glassy Te0.5Al0.37Y0.13O1.62N0.09; an ML model of a learned potential; density ρ 4.26 g/cm3
amorphous Si82Mg10Sr8 oxide; an ML model of a learned potential; density ρ 2.44 g/cm3
glassy As17Sb18Te65 (at.%); an ML model of a learned potential; density ρ 5.84 g/cm3
amorphous Mg66Ti34 oxynitride with 6% N; an ML model of a learned potential; density ρ 3.61 g/cm3
glassy Sb14Te43Se43 (at.%); an ML model of a learned potential; density ρ 5.32 g/cm3
amorphous Ge36Se33Te31; an ML model of a learned potential; density ρ 4.75 g/cm3
amorphous aluminum tantalum oxynitride (Ta/(Al+Ta) = 0.21, N/(N+O) = 0.37); an ML model of a learned potential; density ρ 4.57 g/cm3
amorphous Al41Si31La28 oxide; an ML model of a learned potential; density ρ 3.83 g/cm3
glassy As41S59 (at.%); an ML model of a learned potential; density ρ 2.99 g/cm3
amorphous Al53La31Sb16 oxide; an ML model of a learned potential; density ρ 4.45 g/cm3
amorphous Si71Ta23Al6 oxide; an ML model of a learned potential; density ρ 3.30 g/cm3
amorphous Se67Y33 oxide; an ML model of a learned potential; density ρ 4.02 g/cm3
glassy Ga8Si14Te64Se14 (at.%); an ML model of a learned potential; density ρ 4.82 g/cm3
glassy Ga10Ge9As42Se39 (at.%); an ML model of a learned potential; density ρ 4.50 g/cm3
glassy Ge10As28Se62 (at.%); an ML model of a learned potential; density ρ 4.12 g/cm3
amorphous As19Si11S70; an ML model of a learned potential; density ρ 2.29 g/cm3
glassy Ga1Ge29Si8Te14Se48 (at.%); an ML model of a learned potential; density ρ 4.30 g/cm3
glassy Ga30Ge24As18S28 (at.%); an ML model of a learned potential; density ρ 4.23 g/cm3
glassy As20Te67Se13 (at.%); an ML model of a learned potential; density ρ 5.44 g/cm3
amorphous Ge39As18Te43; an ML model of a learned potential; density ρ 5.23 g/cm3
glassy Si0.58Y0.42O1.09N0.47; an ML model of a learned potential; density ρ 3.86 g/cm3
glassy Ge7Si6Te7Se80 (at.%); an ML model of a learned potential; density ρ 4.03 g/cm3
amorphous Sb14As13Te73; an ML model of a learned potential; density ρ 5.88 g/cm3
amorphous As94Mg6 oxynitride with 16% N; an ML model of a learned potential; density ρ 3.83 g/cm3
glassy (SrO)0.646(SiO2)0.296(Al2O3)0.058; an ML model of a learned potential; density ρ 3.86 g/cm3
glassy Si0.68Ta0.32O1.1N0.7; an ML model of a learned potential; density ρ 4.46 g/cm3
amorphous Sb64Al28Sc8 oxynitride with 22% N; an ML model of a learned potential; density ρ 4.68 g/cm3
glassy Si0.54Al0.46O0.94N0.55; an ML model of a learned potential; density ρ 2.79 g/cm3
amorphous Sb18As7S34Te41; an ML model of a learned potential; density ρ 4.86 g/cm3
glassy Si0.76Mg0.24O0.92N0.56; an ML model of a learned potential; density ρ 2.70 g/cm3
glassy (La2O3)0.533(Al2O3)0.371(SiO2)0.095; an ML model of a learned potential; density ρ 4.96 g/cm3
glassy Ga0.77Ta0.23O1.32N0.27; an ML model of a learned potential; density ρ 5.31 g/cm3